Mg2B6N3O6F [Fdd2] by ML-HSE06 → electronic permittivity 2.6
CoTeC2SeN [P21/c] by ML-r2SCAN → electronic permittivity 6.9
Bi2GeTe6 [C2/c] by ML-r2SCAN → electronic permittivity by r2SCAN 20
CsMnCl3·2H2O [Pcca] by ML-r2SCAN+U and HSE06 → electronic permittivity 2.6